Estimates for ideal, clean interfaces

{"compound": "Mg(0001) on top of CaWO4(112) (scheelite structure)", "method": "ML-r2SCAN+rVV10", "remark": "this method failed a lab check: a work of adhesion's change between two substrates", "work of separation (WoS) [J m⁻²]": 0.63}
{"compound": "InF3(0001) with a VNi3(112) overlayer", "method": "ML-r2SCAN+rVV10", "remark": "this method failed a lab check: work of separation", "work of interfacial separation [J m⁻²]": 1.36}